Estimated by a model fitted to DFT

{"compound": "RuAl(110)/B-ended AlB2(0001) (aluminium diboride structure)", "method": "ML-r2SCAN+rVV10", "remark": "this method has passed no lab check, and failed one on pairs that react", "work of interfacial separation per unit area [J/m2]": 4.1}
{"compound": "Ni3Sn4(100) [C2/m] grown on Nb2C(100) [Pnma]", "method": "ML-r2SCAN+rVV10", "interface separation energy [J/m2]": 4.1}
{"compound": "CuS(0001) [P63/mmc] grown on Ba3As2O8(0001) [R-3m]", "method": "ML-r2SCAN+rVV10", "remark": "this method failed a lab check: work of separation", "interface separation energy [J/m2]": 0.6}
{"compound": "Co2AlSi2(0001) [P-3m1] grown on MoSi2(001) [I4/mmm]", "method": "ML-r2SCAN+rVV10", "interface separation energy [J/m2]": 3.3}
{"compound": "Pm-3m HoRh(110) on Pm-3m TiRu(100)", "method": "ML-r2SCAN+rVV10", "interface separation energy [J/m2]": 3.7}
{"compound": "Hf(0001) on MgO(110) (rock salt structure)", "method": "ML-r2SCAN+rVV10", "remark": "this method failed a lab check: a work of adhesion's change between two substrates", "work of interfacial separation per unit area [J/m2]": 2.3}
{"compound": "MgPd(100) [Pm-3m] grown on AgInTe2(001) [I-42d]", "method": "ML-r2SCAN+rVV10", "remark": "this method failed a lab check: work of separation", "interface separation energy [J/m2]": 1.9}
{"compound": "Pnma MoO3(100) on Pnnm InS(010)", "method": "ML-r2SCAN+rVV10", "interface separation energy [J/m2]": 0.4}
{"compound": "Pm-3m YbHg(100) on P2/c Lu2WO6(001)", "method": "ML-r2SCAN+rVV10", "remark": "this method failed a lab check: work of separation", "interface separation energy [J/m2]": 1.9}
{"compound": "Ba2ZnAs2(010) [Ibam] grown on YPtSb(110) [F-43m]", "method": "ML-r2SCAN+rVV10", "interface separation energy [J/m2]": 0.8}
{"compound": "LaMg3(100) [Fm-3m] grown on YB2(10-11) [P6/mmm]", "method": "ML-r2SCAN+rVV10", "interface separation energy [J/m2]": 1.9}
{"compound": "P-3m1 MgCl2(0001) on P-3m1 SrMg2Bi2(0001)", "method": "ML-r2SCAN+rVV10", "interface separation energy [J/m2]": 0.2}